Properties predicted by machine learning for known or invented materials (not first-principles results).

[ML-DFT-r2SCAN] YScW2N6 (C2/c): hole eff. mass = 1.34 m0
[ML-DFT-r2SCAN] Na₇VO₆ (Pna2₁): hole eff. mass = 21.7 m0
[ML-DFT-r2SCAN] LaSiSbO₆ (P2₁): hole eff. mass = 5.5 m0
[ML-DFT-r2SCAN] NaCaLaH6 (P3): hole eff. mass = 1.77 m0
[ML-r2SCAN+U] Ca₃LaP₂O₁₀ (P2₁/m): hole eff. mass = 6.9 m0
[ML-r2SCAN+rVV10] Ag(CH₃)₂Br (C2/c): hole eff. mass = 2.06 m0
[ML-r2SCAN+rVV10] SrSn₂Cl₆·5H₂O (C2/c): hole eff. mass = 6.3 m0
[ML-DFT-r2SCAN] Ba₆Ta₂S₁₁ (P1): hole eff. mass = 3.11 m0
[ML-r2SCAN+U+rVV10] CsRbV₂Br₈ (R-3): hole eff. mass = 11.5 m0
[ML-DFT-r2SCAN] LiGeRhF₆ (P-31c): hole eff. mass = 4.5 m0
[ML-r2SCAN+rVV10] Mg₅Tl₂In₄Br₁₄Cl₂ (C2/m): hole eff. mass = 1.18 m0
[ML-DFT-r2SCAN] Cs₂InGaF₆ (P1): hole eff. mass = 2.81 m0
[ML-r2SCAN+rVV10] Rb₄Sc₄Ge₄Cl₂₁F₃ (P312): hole eff. mass = 9.7 m0
[ML-r2SCAN+rVV10] Ca3AsP (P21/c): hole eff. mass = 1.13 m0
[ML-r2SCAN+U] CaCo₂V₂O₈ (Pm): hole eff. mass = 8.0 m0
[ML-DFT-r2SCAN] Ce₂(TiN₂)N₂ (P-3m1): hole eff. mass = 0.96 m0
[ML-DFT-r2SCAN] monoclinic strontium zinc tungstate: hole eff. mass = 1.81 m0
[ML-DFT-r2SCAN] Ca₂HgCdSe₄ (I-42m): hole eff. mass = 1.67 m0
[ML-r2SCAN+rVV10] C₁₂H₁₂B₂O₂ (P6₃mc): hole eff. mass = 4.4 m0
[ML-HSE06 + SOC] Sm₂Se₂S (R3m): hole eff. mass = 0.66 m0
[ML-DFT-r2SCAN] Y4Th3Te12 (Cm): hole eff. mass = 0.78 m0
[ML-DFT-r2SCAN] barium hexafluorostannate (BaSnF₆) (R-3): hole eff. mass = 10.1 m0
[ML-r2SCAN+rVV10] B₁₈H₁₅NO₂ (P-1): hole eff. mass = 14.0 m0
[ML-r2SCAN+rVV10] Cs₃YSc₆P₆Se₆S₂₁ (C2): hole eff. mass = 3.5 m0
[ML-r2SCAN+rVV10] Rb₃AuTe₂ (R-3c): hole eff. mass = 5.1 m0
[ML-DFT-r2SCAN] Ca₂AgCrS₃Se (P4/nmm): hole eff. mass = 0.90 m0
[ML-r2SCAN+U] CaCo₂(PO₄)₂ (C2/c): hole eff. mass = 12.7 m0
[ML-r2SCAN+rVV10] Sr₄GeAs₄ (P-43n): hole eff. mass = 1.06 m0
[ML-r2SCAN+U] perovskite TlCrO₃: hole eff. mass = 3.3 m0
[ML-DFT-r2SCAN] Al₂BP₃O₁₂ (P6₃/m): hole eff. mass = 6.4 m0
[ML-r2SCAN+rVV10] Sc₄Bi₂Te₃S₆ (Fdd2): hole eff. mass = 0.46 m0
[ML-DFT-r2SCAN] Sc₂Zn₂In₂Cu₃P₄O₂₁ (P2₁/c): hole eff. mass = 9.4 m0